ML estimates for possibly hypothetical materials (not simulated directly).

a-As40S23Ge20Se17 | ML-r²SCAN+rVV10 (remark: a learned potential made the glass) | mean bond length: 2.391 Å
a-Si0.53Al0.47O1.05N0.47 | ML-r²SCAN+rVV10 (remark: a learned potential made the glass) | mean bond length: 1.751 Å
Co66Zr22Ta12 metallic glass | ML-r2SCAN (remark: a learned potential made the glass) | mean bond length: 2.715 Å
a-Se46Mg30Si24 | ML-r²SCAN+rVV10 (remark: a learned potential made the glass) | mean bond length: 2.421 Å
a-S82In7Hf7Se4 | ML-r²SCAN+rVV10 (remark: a learned potential made the glass) | mean bond length: 2.286 Å
amorphous Hf55Mo45 oxynitride with 31% N | ML-r²SCAN+rVV10 (remark: a learned potential made the glass) | mean bond length: 2.098 Å
Mo64Hf21B15 metallic glass | ML-r2SCAN (remark: a learned potential made the glass) | mean bond length: 2.837 Å
a-Ge51S49 | ML-r²SCAN+rVV10 (remark: a learned potential made the glass) | mean bond length: 2.371 Å
a-B63C26Mo11 (1.852 g/cm3) | ML-r²SCAN+rVV10 (remark: a learned potential made the glass) | mean bond length: 1.795 Å
a-Si0.79Mg0.21O0.47N0.88 | ML-r²SCAN+rVV10 (remark: a learned potential made the glass) | mean bond length: 1.807 Å
a-La2O3-HfO2-TiO2 (molar ratio 72.4:19:8.6) | ML-r²SCAN+rVV10 (remark: a learned potential made the glass) | mean bond length: 2.405 Å
a-Al2O3–Ta2O5–HfO2–MgO (33.6 mol% Al2O3, 19.1 mol% Ta2O5, 32.1 mol% HfO2, 15.3 mol% MgO) | ML-r²SCAN+rVV10 (remark: a learned potential made the glass) | mean bond length: 1.953 Å